Output of a DFT surrogate for known or invented materials:

ML-r2SCAN run on tetragonal intermetallic YPtGa5 [P4/mmm, no. 123] finished: bulk modulus = 93 GPa
ML-r2SCAN run on monoclinic strontium titanium lead nitride (Sr2TiPbN) [P2_1/m, no. 11] finished: estimated band gap = 0.0 eV
ML-r2SCAN run on ZrSi2P4 [R3] finished: estimated band gap = 0.3 eV
ML-HSE06 run on trigonal ScTiSbO6 [P-31c, no. 163], (11-20) surface, from the bulk band edges finished: ionization potential = 8.5 eV